| Compound | Symmetry | Case | Method | Remark | Result |
|---|---|---|---|---|---|
| Sn | I4₁/amd, no. 141 | isolated Si impurity | ML-r2SCAN | - | solution energy relative to the elemental solute 0.95 eV |
| C2/m Ni3Sn4(20-1) on I41/amd In2S3(001) | - | - | ML-r2SCAN+rVV10 with HSE06 band edges | this method failed a lab check | Schottky barrier Φ_n 0.04 eV |
| Mg₃Cd₂S₅ | P-62c, no. 190 | - | ML-r2SCAN | - | static relative permittivity 8.2 |
| ScGa35N36 | P3m1 | (01-14) surface, from the bulk band edges | ML-HSE06 | - | E_vac − E_VBM 6.37 eV |
| β-W | - | isolated Al impurity | ML-r2SCAN | - | solution energy relative to the elemental solute 0.01 eV |
| Zr2Pt3Zn | P4mm | - | ML-r2SCAN | - | bulk modulus K 179 GPa |
| Ta | Im-3m | dilute Ni solute | ML-r2SCAN | - | solution energy relative to the elemental solute 0.19 eV |
| Na₄Pu₃VS₈ | R-3m, no. 166 | - | ML-HSE06 | - | predicted bandgap 0.97 eV |
| C₆H₂₀NiN₁₀ | P-1, no. 2 | - | ML-r2SCAN+rVV10 | - | effective mass of electrons 10.3 m_0 |
| largely disordered PtZr on amorphous Al2O3 with 4.5 O/nm² between them | - | - | ML-r2SCAN | a learned potential made the glass; this method failed a lab check | effective gate work function φ_m,eff 3.96 eV |
| MgS0.25Se0.75/In0.5Al0.5As on InP(001) | - | - | ML-HSE06 with spin–orbit coupling | this method failed a lab check | valence band offset E_v(MgS₀.₂₅Se₀.₇₅) − E_v(In₀.₅Al₀.₅As) -1.71 eV |
| Cu₈Ni₂Pd₈Pt | Pmmn, no. 59 | - | ML-r2SCAN | - | predicted bandgap 0.00 eV |
| K₂SeBr₄Cl₂ | I4/mmm, no. 139 | - | ML-r2SCAN+rVV10 | - | effective mass of electrons 0.41 m_0 |
| BeO(10-10) (P6₃mc) on top of ZnSe(110) (F-43m) | - | - | ML-r2SCAN+rVV10 | this method failed a lab check | interfacial work of separation 0.37 J/m2 |
| HfSe₂ monolayer/TiC(100) interface | - | - | ML-r2SCAN+rVV10 | - | unrelaxed W_sep 0.48 J/m2 |
| (0001) Ti₄GaAlN₂ surface | P-6m2, no. 187 | - | ML-RPBE | - | RPBE ΔE_ads(*N) -2.65 eV |